Values estimated by a neural network (not calculations):

1. Tm2Ti2Se7 (Fd-3m): ML-r2SCAN meta-GGA ε_s 111
2. MgZnO2 (Pmn2_1): ML-r2SCAN and r2SCAN+rVV10 ε_s 7.2
3. HgHAsO3 (P-1): ML-r2SCAN meta-GGA ε_s 8.0
4. Zr2SnH22C13O9 (P21/m): ML-r2SCAN meta-GGA ε_s 5.27
5. Hg16Cd16O31S (Cm): ML-r2SCANh ε_s 9.1
6. Ga4Hf3O12 (C2/m): ML-r2SCAN meta-GGA ε_s 15.6
7. Zn4HgS5 (I-4): ML-r2SCAN meta-GGA ε_s 10.4
8. K2Co2Ni4Mo3O17 (C2/c): ML-r2SCAN meta-GGA ε_s 8.6
9. Ba7Ca7Ni2C14O45 (P-1): ML-r2SCAN meta-GGA ε_s 9.3
10. CsNdTe2 (R-3m): ML-r2SCAN and r2SCAN+rVV10 ε_s 12.3
11. CaBe5Sb2O2N6 (Imm2): ML-r2SCAN meta-GGA ε_s 16.3
12. Hf2VZnO5F7 (I-4): ML-r2SCAN and r2SCAN+rVV10 ε_s 11.0
13. LiPdScO4 (Pc): ML-r2SCAN+U and HSE06 ε_s 14.8
14. NaSr3Zn3(BO3)3F4 (R3m): ML-r2SCAN meta-GGA ε_s 9.7
15. La2(SeO3)3 (Pnma): ML-r2SCAN meta-GGA ε_s 12.2
16. Sn2SeS (I-4): ML-r2SCAN and r2SCAN+rVV10 ε_s 24.2
17. Hg2MoO4 (C2/c): ML-r2SCAN meta-GGA ε_s 16.9
18. Ni2HfO4 (P-4m2): ML-r2SCAN+U and HSE06 ε_s 14.7
19. LaCr2O6 (P2_1): ML-r2SCAN+U, with HSE06's ε∞ ε_s 19.3
20. Rb2HfF6 (Fm-3m): ML-r2SCAN meta-GGA ε_s 5.94
21. BiSbOTe2 (C2/m): ML-HSE06+D3 ε_s 74
22. CuFeO2 (P6_3/mmc): ML-r2SCAN and HSE06 ε_s 13.7
23. Ca5P3F (P6_3/mcm): ML-r2SCAN meta-GGA ε_s 30.9
24. RbC2N7O6 (I4/mmm): ML-r2SCAN0 ε_s 3.80
25. MgIn4Se7 (C2): ML-HSEsol ε_s 9.5
26. Sc2TlInAg2O6 (Fd-3m): ML-r2SCAN meta-GGA ε_s 20.9
27. RbKAgO(NO3) (P4): ML-r2SCAN and HSE06 ε_s 6.55
28. Cs3RbTe2 (P-4m2): ML-r2SCAN and r2SCAN+rVV10 ε_s 6.44
29. Cs2Y2MnZnSe6 (Cmcm): ML-r2SCAN meta-GGA ε_s 11.1
30. GeSiS (P2): ML-r2SCAN meta-GGA ε_s 10.5
31. Nd3Hf3Si6MoN17 (I-4m2): ML-r2SCAN meta-GGA ε_s 19.9
32. Dy2FeAsO7 (Imma): ML-r2SCAN+U and HSE06 ε_s 22.7